Machine-learning estimates, not calculations

Cd on Hf's site next to interstitial N in monoclinic HfO2 in P21/c was studied in ML-predicted HSE06 (remark: shallow levels aren't counted), where its (-1/0) thermodynamic transition level above the valence band edge equals 2.61 eV.